Properties predicted by machine learning

[ML-DFT-r2SCAN] Y6NiGe2S14 [P-1]: minimum lattice contribution to the thermal conductivity = 0.775 W/m·K
[ML-DFT-HSE06] CaCoP2O7 [P-1]: estimated E_g^dir = 5.06 eV